Surrogate-model predictions

formula; space group; system; theory; result
cuprite (copper(I) oxide); -; Mg_Cu–Coᵢ center; ML-predicted HSE06; binding energy (positive if they attract) (between neutral defects) 0.87 eV
alpha-quartz GeO2; P3121; C on Ge's site next to Zn on Ge's site; ML-HSE06; binding energy (positive if they attract) (C_Ge(+1) + Zn_Ge(0) → C_Ge–Zn_Ge(+1)) 1.22 eV
monoclinic hafnia; P2₁/c; Ba_Hf–Oᵢ center; ML-HSE06; binding energy (positive if they attract) (Fermi level at mid-gap) 0.25 eV
diamond cubic Si; Fd-3m; As on Si's site next to interstitial Na; surrogate HSE06; binding energy (positive if they attract) (Fermi level at the valence band's top) -0.46 eV
m-zirconium dioxide; -; Ba_Zr–Mo_Zr center; ML-predicted HSE06; binding energy (positive if they attract) (between neutral defects) 3.95 eV
gallium(III) nitride (GaN); -; As_N–Cl_N center; ML-HSE06; binding energy (positive if they attract) (Fermi level at the valence band's top) -0.38 eV
wurtzite beryllia; -; F_O–Nb_Be center; ML-estimated HSE06; binding energy (positive if they attract) (between neutral defects) 2.89 eV
ceria (CeO2); Fm-3m; Hf on Ce's site next to Sn on Ce's site; surrogate HSE06; binding energy (positive if they attract) (Hf_Ce(+1) + Sn_Ce(0) → Hf_Ce–Sn_Ce(+1)) 0.31 eV
gallium(III) arsenide (GaAs); -; Ba_Ga–V_Ga center; estimated HSE06; binding energy (positive if they attract) (Ba_Ga(0) + v_Ga(0) → Ba_Ga–v_Ga(0)) 1.68 eV
bixbyite indium(III) oxide; Ia3̄; Ni_In–Hᵢ center; ML-HSE06; binding energy (positive if they attract) (Ni_In(-1) + H_i(+1) → Ni_In–H_i(0)) 0.97 eV
cubic boron nitride (BN); F4̄3m; Sn_B–Oᵢ center; ML-estimated HSE06; binding energy (positive if they attract) (Sn_B(+1) + O_i(0) → Sn_B–O_i(+1)) 0.09 eV
β-silicon nitride; -; Ti_Si–Feᵢ center; estimated HSE06; binding energy (positive if they attract) (Fermi level at mid-gap) 0.71 eV
theta-aluminum oxide; C2/m; Ti_Al–Fᵢ center; ML-predicted HSE06; binding energy (positive if they attract) (Ti_Al(-1) + F_i(-1) → Ti_Al–F_i(-2)) 0.01 eV
tetragonal SrTiO3; I4/mcm; Hf on Sr's site next to Ta on Sr's site; surrogate HSE06; binding energy (positive if they attract) (between neutral defects) 0.08 eV
α-quartz SiO2; P3221; Cd on Si's site next to F on O's site; ML-estimated HSE06; binding energy (positive if they attract) (between neutral defects) 6.6 eV
A-lanthana; -; Y_La–Mnᵢ center; ML-estimated HSE06; binding energy (positive if they attract) (Y_La(0) + Mn_i(0) → Y_La–Mn_i(0)) 0.25 eV
zinc(II) oxide (ZnO); -; Cl_O–Y_Zn center; ML-estimated HSE06; binding energy (positive if they attract) (between neutral defects) -0.66 eV
4H-silicon carbide; -; Cd_C–Fᵢ center; ML-predicted HSE06; binding energy (positive if they attract) (between neutral defects) 2.51 eV
tungstenite (tungsten disulphide); P6₃/mmc; Al_W–Zr_W center; estimated HSE06; binding energy (positive if they attract) (Fermi level at the valence band's top) 0.23 eV
2H-molybdenum disulphide; P6₃/mmc; Hf_Mo–Nᵢ center; ML-HSE06; binding energy (positive if they attract) (between neutral defects) 1.53 eV
aluminum nitride (AlN); -; O_N–Zr_Al center; surrogate HSE06; binding energy (positive if they attract) (O_N(-1) + Zr_Al(-1) → O_N–Zr_Al(-2)) 1.5 eV
monoclinic ordered Hf₀.₅Zr₀.₅O₂; Pc; Ga_Hf–Oᵢ center, ordered alloy; surrogate HSE06; binding energy (positive if they attract) (Ga_Hf(-1) + O_i(+2) → Ga_Hf–O_i(+1)) 1.15 eV
2H-tungsten diselenide; P6₃/mmc; Li_W–O_Se center; estimated HSE06; binding energy (positive if they attract) (Li_W(0) + O_Se(0) → Li_W–O_Se(0)) 0.81 eV
zinc telluride (ZnTe); -; Li_Zn–Kᵢ center; ML-predicted HSE06; binding energy (positive if they attract) (between neutral defects) 2.76 eV
sinoite (disilicon dinitride oxide); -; Mg_Si–V_N center; surrogate HSE06; binding energy (positive if they attract) (Mg_Si(+1) + v_N(+1) → Mg_Si–v_N(+2)) 2.87 eV
zinc-blende GaSb; F-43m; Cd on Ga's site next to Cu on Ga's site; ML-predicted HSE06; binding energy (positive if they attract) (Cd_Ga(-1) + Cu_Ga(-2) → Cd_Ga–Cu_Ga(-3)) -0.45 eV
anatase titania; -; As_Ti–C_O center; estimated HSE06; binding energy (positive if they attract) (As_Ti(+1) + C_O(+4) → As_Ti–C_O(+5)) 0.88 eV
aluminum arsenide (AlAs); -; Re_Al–Liᵢ center; ML-estimated HSE06; binding energy (positive if they attract) (Re_Al(-1) + Li_i(+1) → Re_Al–Li_i(0)) 0.63 eV
gallium(III) phosphide (GaP); -; Ge_Ga–Hᵢ center; estimated HSE06; binding energy (positive if they attract) (Ge_Ga(+1) + H_i(+1) → Ge_Ga–H_i(+2)) -0.37 eV
indium(III) phosphide (InP); -; Mg_In–Y_In center; ML-predicted HSE06; binding energy (positive if they attract) (Fermi level at the conduction band's bottom) 0 eV
cubic diamond (carbon); -; O_C–Liᵢ center; surrogate HSE06; binding energy (positive if they attract) (Fermi level at the valence band's top) -0.1 eV
rutile stannic oxide; P4₂/mnm; C_O–Ga_Sn center; estimated HSE06; binding energy (positive if they attract) (C_O(+4) + Ga_Sn(-1) → C_O–Ga_Sn(+3)) 2.92 eV